Surrogate-model predictions

At the ML-predicted HSE06 level, a complex of substitutional Mo on the Y sublattice and Sn replacing an Y atom in bixbyite Y2O3 (remark: shallow levels aren't counted) shows a thermodynamic charge transition level (+3/+2) from the valence band of 2.37 eV.

According to ML-estimated HSE06, a K_i interstitial beside a chlorine atom at an interstitial site in corundum (Al2O3) (remark: shallow levels aren't counted) has a location of ε(+1/0) above the valence band edge of 4.04 eV.

At the estimated HSE06 level, a K atom at an interstitial site beside Ti on the Hf site in monoclinic HfO2 (remark: shallow levels aren't counted) shows a thermodynamic charge transition level (+1/0) from the valence band of 3.38 eV.

At the ML-HSE06 level, silicon replacing a carbon atom beside cobalt in place of one carbon atom in cubic diamond (C) (remark: shallow levels aren't counted) shows a transition level above valence band (+1/0) of 1.88 eV.

At the estimated HSE06 level, the Sn_Zr-Sn_Zr complex in monoclinic ZrO2 (remark: shallow levels aren't counted) shows a -2/-4 level, VBM-referenced of 4.53 eV.

According to ML-HSE06, the S_Se-N_i complex in 2H-WSe2 (remark: shallow levels aren't counted) has a ε(+2/+1) − E_V of 0.1 eV.

According to ML-HSE06, the Mg_Si substitutional defect and Sb occupying one Hf site on neighbouring sites in hafnon, HfSiO4 (remark: shallow levels aren't counted) has a (-1/-3) level measured from the valence band maximum of 5.05 eV.

At the estimated HSE06 level, a complex of a single Na atom replacing Sr and substitutional Mn on the Ti site at nearest-neighbour separation in tetragonal SrTiO3 (I4/mcm) (remark: shallow levels aren't counted) shows a 0/-1 thermodynamic level (from VBM) of 0.82 eV.

According to ML-predicted HSE06, the Zn_Be substitutional defect in the first coordination shell of substitutional C on the O site in wurtzite BeO (remark: shallow levels aren't counted) has a transition level above valence band (+4/+3) of 0.86 eV.

At the estimated HSE06 level, the F_i-Fe_i pair in bixbyite In2O3 (remark: shallow levels aren't counted) shows a E(+1/0) − E_VBM of 2.24 eV.

According to ML-estimated HSE06, the Bi_Si-Cl_C complex in 4H-SiC (remark: shallow levels aren't counted) has a thermodynamic charge transition level (0/-1) from the valence band of 2.82 eV.

At the estimated HSE06 level, the Al_Si-K_Si pair in α-quartz SiO2 (P3221) (remark: shallow levels aren't counted) shows a ε(-3/-4) − E_V of 4.96 eV.

At the ML-HSE06 level, the nearest-neighbour pair of substitutional Ti on the Ga site and a single Mo atom replacing Ga in β-Ga2O3 (remark: shallow levels aren't counted) shows a ε(+4/+3) above the valence band maximum of 1.04 eV.

According to ML-predicted HSE06, Zn at a site normally held by Ga as a nearest neighbour of substitutional Ba on the In site in CuAu-I ordered InGaAs2 (P-4m2) (an ordered alloy) (remark: shallow levels aren't counted) has a transition level above valence band (-1/-2) of 0.44 eV.

According to ML-estimated HSE06, a complex of antimony substituting for zirconium and titanium on the zirconium site in HfZrO4 (Pc) (an ordered alloy) (remark: shallow levels aren't counted) has a +2/+1 level relative to the VBM of 0.42 eV.

According to ML-estimated HSE06, Si at a site normally held by Se paired with an extra Cr atom between lattice sites at nearest-neighbour distance in zinc-blende ZnSe (remark: shallow levels aren't counted) has a (+2/+1) level measured from the valence band maximum of 0.24 eV.

At the surrogate HSE06 level, N on O's site next to interstitial C in hexagonal La2O3 (remark: shallow levels aren't counted) shows a ε(+3/+1) − E_V of 3.05 eV.

According to ML-predicted HSE06, interstitial Cu next to interstitial N in rutile SnO2 (remark: shallow levels aren't counted) has a position of the +1/0 level above the VBM of 2.06 eV.

According to ML-predicted HSE06, a nearest-neighbor pair of an Ag atom occupying a Si site and Ag in place of one Si atom in silicon (remark: shallow levels aren't counted) has a transition level above valence band (-1/-2) of 1.05 eV.

According to surrogate HSE06, a complex of Mn at an interstitial site and Mg at a site normally held by Ge at nearest-neighbour separation in rutile GeO2 (remark: shallow levels aren't counted) has a ε(+3/+2) above the valence band maximum of 0.11 eV.

At the ML-estimated HSE06 level, the Ge_B substitutional defect paired with a single W atom replacing B at nearest-neighbour distance in BN (F-43m) (remark: shallow levels aren't counted) shows a ε(-1/-2) − E_V of 5.67 eV.

At the ML-predicted HSE06 level, Cd on B's site next to Si on As's site in cubic BAs (F-43m) (remark: shallow levels aren't counted) shows a -1/-2 level, VBM-referenced of 1.4 eV.

At the ML-predicted HSE06 level, a complex of the Fe-on-Al substitution and substitutional S on the N site at nearest-neighbour separation in wurtzite AlN (remark: shallow levels aren't counted) shows a 0/-1 ionization level above the VBM of 5.57 eV.

At the ML-predicted HSE06 level, As on the Sb sublattice directly beside a vacancy left by a missing Ga atom in zinc-blende GaSb (remark: shallow levels aren't counted) shows a E(-1/-2) − E_VBM of 0.27 eV.